GaSe(0001) [P6̄m2]/SnO₂(110) [P4₂/mnm] interface by ML-r2SCAN+rVV10 (remark: this method failed a lab check) -> work of separation 0.33 J/m²
RuO₂(110) [P4₂/mnm]/AlP(110) [F4̄3m] interface by ML-r2SCAN+rVV10 (remark: this method failed a lab check) -> work of separation 2.15 J/m²